Surrogate-model predictions

[ML-estimated HSE06] IGZO [P2/m, No. 10], complex of In-site Mg and O-site S, ordered alloy phase (remark: shallow levels aren't counted): (+3/+1) thermodynamic transition level above the valence band edge = 1.1 eV
[ML-predicted HSE06] zinc-blende gallium arsenide [F-43m, No. 216], complex of As-site Se and Ga-site Ta (remark: shallow levels aren't counted): (+2/+1) thermodynamic transition level above the valence band edge = 0.37 eV
[ML-HSE06] 4H-silicon carbide [P63mc, No. 186], complex of C-site Sb and Si-site Sn (remark: shallow levels aren't counted): (+2/+1) thermodynamic transition level above the valence band edge = 0.16 eV
[ML-HSE06] zinc-blende SiGe [F-43m], vanadium (V, which isn't a vacancy) on Si's site next to interstitial O, an ordered alloy (remark: shallow levels aren't counted): (0/-1) thermodynamic transition level above the valence band edge = 0.62 eV
[ML-estimated HSE06] c-indium oxide, complex of In-site Ag and In-site Li (remark: shallow levels aren't counted): (+2/+1) thermodynamic transition level above the valence band edge = 0.12 eV
[estimated HSE06] diamond cubic silicon [Fd-3m, No. 227], complex of a substitutional In impurity and a substitutional Ti impurity (remark: shallow levels aren't counted): (+1/0) thermodynamic transition level above the valence band edge = 0.1 eV
[estimated HSE06] wurtzite zinc oxide, complex of Zn-site Cu and a Na interstitial defect (remark: shallow levels aren't counted): (+1/0) thermodynamic transition level above the valence band edge = 1.86 eV
[surrogate HSE06] C-type scandium oxide, complex of O-site S and a H interstitial defect (remark: shallow levels aren't counted): (+1/-1) thermodynamic transition level above the valence band edge = 3.91 eV
[ML-predicted HSE06] zircon-type ZrSiO4, complex of Zr-site Ca and Zr-site Ga (remark: shallow levels aren't counted): (+1/0) thermodynamic transition level above the valence band edge = 0.34 eV
[ML-predicted HSE06] hafnium silicate [I41/amd, No. 141], complex of Hf-site Cu and Si-site Sc (remark: shallow levels aren't counted): (+1/0) thermodynamic transition level above the valence band edge = 0.41 eV
[ML-estimated HSE06] HZO [Pc, No. 7], complex of Hf-site Ga and Zr-site Si, ordered alloy phase (remark: shallow levels aren't counted): (0/-1) thermodynamic transition level above the valence band edge = 1.13 eV
[estimated HSE06] wurtzite aluminum nitride [P63mc, No. 186], complex of Al-site W and a vacant N site (remark: shallow levels aren't counted): (-1/-2) thermodynamic transition level above the valence band edge = 4.86 eV
[surrogate HSE06] disilicon dinitride oxide [Cmc21, No. 36], complex of N-site Cl and O-site F (remark: shallow levels aren't counted): (+1/-1) thermodynamic transition level above the valence band edge = 4.35 eV
[ML-estimated HSE06] BN [F-43m], Ba on B's site next to Hf on B's site (remark: shallow levels aren't counted): (+1/0) thermodynamic transition level above the valence band edge = 1.79 eV
[ML-predicted HSE06] monoclinic zirconia [P21/c, No. 14], complex of Zr-site Mg and Zr-site Zn (remark: shallow levels aren't counted): (-1/-2) thermodynamic transition level above the valence band edge = 1.46 eV
[surrogate HSE06] low quartz (silica), complex of a vacant Si site and a Cu interstitial defect (remark: shallow levels aren't counted): (-2/-3) thermodynamic transition level above the valence band edge = 5.64 eV